Estimated by a model fitted to DFT

Formula; Functional; Remark; Work of separation [J m⁻²]
Pm-3m NbIr3(110) on P4mm BaTiO3(100); ML-r2SCAN+rVV10; this method failed a lab check: work of separation; 2.32
Cmcm Hf3AlN(001) on P4/mmm TiAl(001); ML-r2SCAN+rVV10; -; 4.09
L12-ordered CuAu3(100)/tetragonal BaNb7O9(001); ML-r2SCAN+rVV10; -; 1.25
Nowotny–Juza LiZnN(100)/hexagonal CdS(11-20); ML-r2SCAN+rVV10; -; 0.67
rhombohedral CuFeO2(01-12)/cubic SrS(100); ML-r2SCAN+rVV10; -; 0.68
hexagonal close-packed Os(10-10)/zinc-blende AgI(110); ML-r2SCAN+rVV10; this method failed a lab check: work of separation; 1.58
I41/amd TiO2(101) on R-3m RbDyO2(10-14); ML-r2SCAN+rVV10; -; 1.07
tetragonal Nb5Si3(110)/trigonal Ti2O(0001); ML-r2SCAN+rVV10; -; 4.85
P-3m1 Ag2F(01-11) on Fm-3m NaI(110); ML-r2SCAN+rVV10; this method failed a lab check: work of separation; 0.9
cubic SrTl(110)/tetragonal NbAs(103); ML-r2SCAN+rVV10; -; 1.5
cubic ZrRh3(110)/trigonal Ta2C(01-11); ML-r2SCAN+rVV10; -; 4.96
Mg(0001) on top of B-ended ScB2(0001); ML-r2SCAN+rVV10; this method has passed no lab check, and failed one on pairs that react; 4.07
P63/mmc Ti3Al(10-10) on P63/mmc BN(0001); ML-r2SCAN+rVV10; this method failed a lab check: work of separation; 0.67
Cmcm YGe(010) on Pnma CsPbBr3(010); ML-r2SCAN+rVV10; this method failed a lab check: work of separation; 1.07
tetragonal V8N(100)/cubic Ge(100); ML-r2SCAN+rVV10; this method failed a lab check: work of separation; 3.71
tetragonal YB4(100)/hexagonal Zr5Al3C(0001); ML-r2SCAN+rVV10; -; 3.66
Sb(0001) on top of PdSi(111); ML-r2SCAN+rVV10; this method has passed no lab check, and failed one on pairs that react; 0.99
L12 NbRh3(110)/cubic MgPd(110); ML-r2SCAN+rVV10; -; 3.26
cubic NiMnSb(100)/rhombohedral MoB2(10-11); ML-r2SCAN+rVV10; -; 3.74
orthorhombic Cu2GeTe3(010)/body-centered cubic Mo(110); ML-r2SCAN+rVV10; -; 2.45
Pm-3m PaIr3(110) on P42/mnm SnO2(100); ML-r2SCAN+rVV10; this method failed a lab check: work of separation; 3.04
P6/mmm TaB2(10-11) on Pnma MgB4(100); ML-r2SCAN+rVV10; this method failed a lab check: work of separation; 1.74
trigonal ZrTe2(0001)/cubic BeS(110); ML-r2SCAN+rVV10; this method failed a lab check: work of separation; 0.25
orthorhombic Pd2B(010)/monoclinic ZrO2(110); ML-r2SCAN+rVV10; this method failed a lab check: work of separation; 1.12
trigonal IrGe4(0001)/A15 Cr3Si(100); ML-r2SCAN+rVV10; -; 3.86
tetragonal Ni3P(100)/matlockite-type BaHCl(001); ML-r2SCAN+rVV10; this method failed a lab check: work of separation; 0.77
cubic La(100)/hexagonal GaN(10-10); ML-r2SCAN+rVV10; this method failed a lab check: work of separation; 2.53
tetragonal NbP(001)/tetragonal CdAs2(110); ML-r2SCAN+rVV10; this method failed a lab check: work of separation; 2.94
CuAu-I-type MnPt(101)/hexagonal Cd(10-10); ML-r2SCAN+rVV10; -; 2.02
Pm-3m CoGa(110) on Pm-3m Ti3AlC(111); ML-r2SCAN+rVV10; -; 3.88
cubic AgBr(100)/orthorhombic FeP2(010); ML-r2SCAN+rVV10; -; 0.73
P6/mmm HfB2(11-20) on Pnna SnWO4(010); ML-r2SCAN+rVV10; this method failed a lab check: work of separation; 1.67